Neural-network predictions (not calculations)

crystal & symmetry & theory & result \\
\hline
K2SiO3 & P21/c & ML-r²SCAN & estimated smallest direct gap 4.57 eV \\
rhodium hafnium germanide (Rh$_{2}$HfGe) & Cmcm, no. 63 & ML-r²SCAN & cohesive energy 6.16 eV per atom \\